Rough figures, taken from calculations and perturbed at random

Task: estimate the approximate HSE result for B on Ga's site next to a vacancy of N in wurtzite GaN (space group P63mc).
Answer: binding energy (positive if they attract) (B_Ga(0) + v_N(+1) → B_Ga–v_N(+1)) 0.96 eV

Q: What does approximate HSE give for the silicon-oxygen pair (Si_C–Oᵢ) in 4H-silicon carbide (space group P6₃mc)?
A: The binding energy (positive if they attract) (Si_C(+1) + O_i(+1) → Si_C–O_i(+2)) is 2.67 eV.

Q: What does approximate HSE give for the silicon-oxygen pair (Si_Ga–Oᵢ) in monoclinic IGZO (space group P2/m) (an ordered alloy)?
A: The binding energy (positive if they attract) (Si_Ga(+1) + O_i(0) → Si_Ga–O_i(+1)) is 0.01 eV.

Q: What does approximate HSE give for the fluorine-vacancy pair (F_O–V_O) in theta-alumina?
A: The binding energy (positive if they attract) (Fermi level at the valence band's top) is -0.6 eV.

Q: What does approximate HSE give for the germanium-lanthanum pair (Ge_Zr–La_Zr) in monoclinic zirconia (space group P2₁/c) (remark: the host may rearrange around La_Zr(+1))?
A: The binding energy (positive if they attract) (Ge_Zr(+1) + La_Zr(+1) → Ge_Zr–La_Zr(+2)) is 0.77 eV.

Task: estimate the approximate HSE result for the magnesium-silicon pair (Mg_B–Si_B) in cubic boron nitride (space group F4̄3m).
Answer: binding energy (positive if they attract) (Mg_B(-1) + Si_B(+1) → Mg_B–Si_B(0)) 0.93 eV

Task: estimate the approximate HSE result for Sc on Hf's site next to Si on Hf's site in HfO2 (space group Pca21).
Answer: binding energy (positive if they attract) (Sc_Hf(-1) + Si_Hf(-1) → Sc_Hf–Si_Hf(-2)) -0.13 eV

Task: estimate the approximate HSE result for the zinc-zinc pair (Zn_Ga–Zn_Ga) in beta-gallium oxide (remark: the host may rearrange around Zn_Ga–Zn_Ga(+1)).
Answer: binding energy (positive if they attract) (Zn_Ga(0) + Zn_Ga(+1) → Zn_Ga–Zn_Ga(+1)) 1.17 eV

Q: What does approximate HSE give for the tin-potassium pair (Sn_Si–Kᵢ) in α-quartz silica (remark: the host may rearrange around Sn_Si–K_i(-1); the host may rearrange around K_i(-1))?
A: The binding energy (positive if they attract) (Sn_Si(0) + K_i(-1) → Sn_Si–K_i(-1)) is 4.92 eV.

Task: estimate the approximate HSE result for the germanium-hydrogen pair (Ge_Si–Hᵢ) in c-silicon.
Answer: binding energy (positive if they attract) (Ge_Si(0) + H_i(-1) → Ge_Si–H_i(-1)) 0.17 eV

Task: estimate the approximate HSE result for the boron-silicon pair (B_Al–Si_Al) in 2H-aluminum nitride.
Answer: binding energy (positive if they attract) (between neutral defects) 0.27 eV

Q: What does approximate HSE give for the silver-gallium pair (Ag_Cd–Ga_Cd) in zincblende cadmium telluride?
A: The binding energy (positive if they attract) (Ag_Cd(-1) + Ga_Cd(+1) → Ag_Cd–Ga_Cd(0)) is 0.18 eV.

Q: What does approximate HSE give for the aluminum-hydrogen pair (Al_Sc–Hᵢ) in cubic scandium oxide?
A: The binding energy (positive if they attract) (between neutral defects) is -0.28 eV.

Q: What does approximate HSE give for the scandium-tungsten pair (Sc_Hf–W_Hf) in monoclinic ordered Hf₀.₅Zr₀.₅O₂ (space group Pc) (an ordered alloy) (remark: some electrons of Sc_Hf–W_Hf(-4) may be the host's own; some electrons of W_Hf(-3) may be the host's own)?
A: The binding energy (positive if they attract) (Sc_Hf(-1) + W_Hf(-3) → Sc_Hf–W_Hf(-4)) is -0.34 eV.

Task: estimate the approximate HSE result for the copper-silicon pair (Cu_Ga–Si_As) in zincblende gallium arsenide (remark: Cu_Ga–Si_As can rearrange into a lower defect).
Answer: binding energy (positive if they attract) (Cu_Ga(0) + Si_As(-1) → Cu_Ga–Si_As(-1)) 0.39 eV